Estimated by a model fitted to DFT

[ML-r2SCAN+rVV10] tetragonal molybdenum disilicide (001)/cubic SiC2N4(100) (remark: this method failed a lab check: work of separation): work of separation = 1.27 J/m²
[ML-r2SCAN+rVV10] cubic Ba3SnO(110)/bcc tantalum(100): work of separation = 1.27 J/m²
[ML-r2SCAN+rVV10] Ccce AuSn4(010) on Fm-3m CaSe(100) (remark: this method failed a lab check: work of separation): work of separation = 0.48 J/m²
[ML-r2SCAN+rVV10] half-Heusler YNiSb(110)/cubic lanthanum hafnate (110): work of separation = 0.96 J/m²
[ML-r2SCAN+rVV10] orthorhombic platinum silicide (100)/rhombohedral indium monoselenide (0001) (remark: this method failed a lab check: work of separation): work of separation = 0.41 J/m²
[ML-r2SCAN+rVV10] P63/mmc AlTi4N3(0001) on P42/mnm CoGa3(111): work of separation = 4.05 J/m²
[ML-r2SCAN+rVV10] P63/mmc ZrNi3(10-10) on Im-3m Na(110): work of separation = 1.54 J/m²
[ML-r2SCAN+rVV10] AuCu3-type TmIn3(110)/rhombohedral thallium bismuth telluride (10-14) (remark: this method failed a lab check: work of separation): work of separation = 1.23 J/m²
[ML-r2SCAN+rVV10] P63/mmc Ti3Al(10-10) on Fm-3m Co(111): work of separation = 4.51 J/m²
[ML-r2SCAN+rVV10] cubic strontium zirconate (110)/monoclinic hafnium triselenide (10-1): work of separation = 0.86 J/m²
[ML-r2SCAN+rVV10] rhombohedral magnesium titanate (0001)/cubic barium zirconate (110): work of separation = 1.32 J/m²
[ML-r2SCAN+rVV10] rhombohedral Sr3P2O8(01-12)/orthorhombic yttrium orthoaluminate (001): work of separation = 1.78 J/m²
[ML-r2SCAN+rVV10] orthorhombic ruthenium diboride (100)/hexagonal tungsten disulfide (0001) (remark: this method failed a lab check: work of separation): work of separation = 0.72 J/m²
[ML-r2SCAN+rVV10] trigonal titanium ditelluride (0001)/fluorite thorium dioxide (111) (remark: this method failed a lab check: work of separation): work of separation = 0.62 J/m²
[ML-r2SCAN+rVV10] orthorhombic CaAg(111)/monoclinic gallium oxide (100) (remark: this method failed a lab check: work of separation): work of separation = 1.09 J/m²
[ML-r2SCAN+rVV10] P-3m1 ZrSe2(0001) on I-42d ZnCN2(110): work of separation = 0.28 J/m²